Estimated by a model fitted to DFT

* Fm-3m SnTe(110) on top of P-4m2 CdZnTe2(112) [zincblende (110)]: ML-predicted r²SCAN+rVV10 interface separation energy 0.6 J/m2
* Fm-3m MgS(100) on P-3m1 Tm2O2S(01-11): ML-predicted r²SCAN+rVV10 interface separation energy 1 J/m2